Surrogate-model predictions

La (001)/PbWO$_{4}$ (001) interface by estimated r2SCAN+rVV10 (remark: this method failed a lab check: a work of adhesion's change between two substrates) -> interfacial work of separation 1.63 J m-2
I4/mcm Cr5B3(001) on P63/mmc Zn(10-10) by estimated r2SCAN+rVV10 -> interfacial work of separation 3.93 J m-2
Pm$\bar{3}$m SrZrO$_{3}$ (100) grown on P6$_{3}$/mmc SrCuAs (10$\bar{1}$0) by estimated r2SCAN+rVV10 -> interfacial work of separation 1 J m-2
P$\bar{3}$m1 CaI$_{2}$ (0001) grown on R$\bar{3}$m Sr$_{2}$NBr (0001) by estimated r2SCAN+rVV10 -> interfacial work of separation 0.17 J m-2
R$\bar{3}$m Ba$_{3}$P$_{2}$O$_{8}$ (0001) grown on P6$_{3}$/mmc K$_{3}$P (10$\bar{1}$0) by estimated r2SCAN+rVV10 -> interfacial work of separation 0.79 J m-2
P6$_{3}$/mmc Ti$_{3}$SiC$_{2}$ (0001) grown on Fm$\bar{3}$m SrF$_{2}$ (111) by estimated r2SCAN+rVV10 (remark: this method failed a lab check: work of separation) -> interfacial work of separation 0.96 J m-2
P$\bar{3}$m1 BaMg$_{2}$Sb$_{2}$ (0001) grown on F$\bar{4}$3m GaAs (110) by estimated r2SCAN+rVV10 -> interfacial work of separation 0.66 J m-2
I-43m Ca4Al6O13(100) on Fm-3m SrSe(100) by estimated r2SCAN+rVV10 -> interfacial work of separation 0.93 J m-2